* Ca0.5Pb0.5HfO3/Ba0.5Pb0.5Zr0.75Ge0.25O3 on Ba0.5Pb0.5ZrO3(001): an ML model of a dielectric-dependent hybrid with spin–orbit coupling (remark: this method failed a lab check) E_c(second layer) - E_c(first layer) -0.4 eV
* BiGaO3/KTaO3 heterostructure, (001) orientation, at the in-plane lattice constant of PrScO3: an ML model of a dielectric-dependent hybrid with spin–orbit coupling (remark: this method failed a lab check) E_c(second layer) - E_c(first layer) 0.0 eV